Learned estimates of DFT results for materials that may not exist (not simulated directly)

| crystal | symmetry | case | theory | remark | result |
|---|---|---|---|---|---|
| TbAlSi | P-6m2 | neutral Tb vacancy, Tb-rich | ML-r2SCAN | - | defect formation enthalpy ΔH<sub>f</sub> 3.54 eV |
| C6H14Ge3N2O6 | P21212 | - | ML-r2SCAN+rVV10 | - | estimated band gap 4.44 eV |
| amorphous N0.9Ta0.1O2.5 on InSb | - | - | ML-r2SCAN with hybrid band edges | a learned potential made the glass; this method failed a lab check | conduction band offset ΔE<sub>c</sub> (positive if lower in InSb) 3.15 eV |
| Mo (100)/1L PtTe<sub>2</sub> contact | - | - | ML-r2SCAN+rVV10 | - | work of adhesion W<sub>adh</sub> for rigid separation 2.93 J/m² |
| crystalline Nb<sub>3</sub>MoC<sub>4</sub>/amorphous HfSiO<sub>4</sub> | - | - | ML-r2SCAN | a learned potential made the glass | work of adhesion W<sub>ad</sub> for rigid separation 0.95 J/m² |
| Nb (110)/LaInO<sub>3</sub> (100) (orthorhombic perovskite type) interface | - | - | ML-r2SCAN+rVV10 with HSE06 band edges | - | electron Schottky barrier 0.63 eV |
| tetragonal Ge<sub>7</sub>H<sub>2</sub>N<sub>2</sub>O<sub>18</sub>W<sub>2</sub> | I-42m | - | ML-r2SCAN | - | ε<sub>∞</sub> 3.02 |
| Al<sub>0.75</sub>Ga<sub>0.25</sub>As<sub>0.875</sub>P<sub>0.125</sub>–Al<sub>0.9375</sub>In<sub>0.0625</sub>P heterointerface, strained to GaAs (001) | - | - | ML-HSE06 + SOC | this method failed a lab check | valence band offset ΔE<sub>v</sub> (positive if lower in In<sub>0.0625</sub>Al<sub>0.9375</sub>P) 0.42 eV |